These calculated values have been blurred a little, so none is exact

| Crystal | Space group | Case | Method | Remark | Result |
|---|---|---|---|---|---|
| monoclinic HfO2 | - | nearest-neighbor pair of a F_i interstitial and tin at a hafnium site | approximate HSE06 | Sn_Hf–F_i can rearrange into a lower defect; F_i can rearrange into a lower defect | pair binding energy (Sn_Hf(-2) + F_i(-1) → Sn_Hf–F_i(-3)) 0.31 eV |
| diamond cubic Si | Fd-3m | complex of Ni at an interstitial site and the S_Si substitutional defect at nearest-neighbour separation | approximate HSE06 | - | binding energy (positive if they attract) (S_Si(+1) + Ni_i(0) → S_Si–Ni_i(+1)) 0.17 eV |
| wurtzite GaN | - | P_N-N_i pair | approximate HSE06 | - | Fermi-level-dependent binding energy at the conduction band's bottom 0.44 eV |
| alpha-SnO | - | single F atom replacing O as a nearest neighbour of the V_Sn defect | approximate HSE06 | - | energy gain upon F_O(+1) + v_Sn(-2) → F_O–v_Sn(-1) 0.71 eV |